Estimates from a network trained on simulations for real and hypothetical materials.

We ran ML-r²SCAN+rVV10 on the (100) surface of Sc3SnLa (Pm-3m) and found that its work function is 3.1 eV.
We ran ML-r²SCAN+rVV10 on Tl4SCl2 (No. 122) and found that its hole mass is 0.8 m_e.
We ran ML-r²SCAN on HfTc4Ge2 (No. 166) and found that its predicted band gap is 0.0 eV.
We ran ML-r²SCAN on Rb2NaAl3F12 (P21/m) (at 300 K) and found that its isotopically pure lattice thermal conductivity is 1.5 W/(m K).
We ran ML-r²SCAN+rVV10 on amorphous Al68Zr25Nb7 oxide (remark: a learned potential made the glass) and found that its Young's modulus is 146 GPa.
When the (110) surface of HfPd5Zn (No. 123) is calculated with ML-GGA-PBEsol, the work function is 4.6 eV.
We ran ML-r²SCAN+rVV10 on amorphous Hf69Ge22Mo9 oxide (remark: a learned potential made the glass) and found that its Young's modulus is 115 GPa.
We ran ML-r²SCAN on EuSnBr4 (No. 13) and found that its shear modulus is 6 GPa.
When GeAs4S8 (No. 12) is calculated with ML-r²SCAN and r²SCAN+rVV10, the static dielectric constant is 32.
When InBi11Pd8Au3 (Pmm2) is calculated with ML-r²SCAN, the formation energy is -0.2 eV/atom.
When the (100) surface of C3H3O3N3 (No. 15) (from the bulk band edges) is calculated with ML-r²SCAN, the ionization energy is 7.0 eV.
When MgIn3Ga3 (No. 148) is calculated with ML-r²SCAN, the plasma frequency is 7.1 eV.
We ran ML-r²SCAN on Fe47Co29B24 glass (remark: a learned potential made the glass; the modulus is about 15% above a fully relaxed glass's) and found that its Young's modulus is 188 GPa.
We ran ML-r²SCAN+rVV10 on the (211) surface of SrSiN2 (No. 122) and found that its surface energy is 1.9 J/m2.
We ran ML-r²SCAN on Sr5(BO3)3Cl (No. 4) and found that its hole mass is 10 m_e.
We ran ML-r²SCAN+rVV10 on a tetragonal Sn(100)/cubic InAs(110) junction, fit 2 (remark: this method failed a lab check) and found that its work of separation is 0.7 J/m².